Machine-learning estimates, not calculations

Compound	Functional	Remark	Work of separation [J/m²]
PtGe₂(010)/Ta₂B(211)	estimated r2SCAN+rVV10	-	3.22
HoRh(111)/AlAs(100)	estimated r2SCAN+rVV10	this method failed a lab check: work of separation	2.85
Fd-3m YPt2(100) on R-3m Bi2Te3(0001)	estimated r2SCAN+rVV10	this method failed a lab check: work of separation	1.68
VIr₃(100)/VNi₃(112)	estimated r2SCAN+rVV10	-	5.67
Co₂FeAl(110)/PdSe₂(001)	estimated r2SCAN+rVV10	this method failed a lab check: work of separation	1.84
ZrGe(110)/LuMg(100)	estimated r2SCAN+rVV10	-	2.62
ZrMo₂(100)/MnIr(112)	estimated r2SCAN+rVV10	-	4.68
SnO₂(101)/BaSb₂O₆(112̄0)	estimated r2SCAN+rVV10	-	1.47
Nb(110) deposited on MnP-type NiGe(111)	estimated r2SCAN+rVV10	this method has passed no lab check, and failed one on pairs that react	3.75
Ce(001) deposited on M′-fergusonite-type YTaO₄(010)	estimated r2SCAN+rVV10	this method failed a lab check: a work of adhesion's change between two substrates	1.4
ScSi(010)/Sr₂Si(010)	estimated r2SCAN+rVV10	this method failed a lab check: work of separation	1.18
R-3c Ni3C(01-12) on Fm-3m SrCl2(110)	estimated r2SCAN+rVV10	this method failed a lab check: work of separation	0.92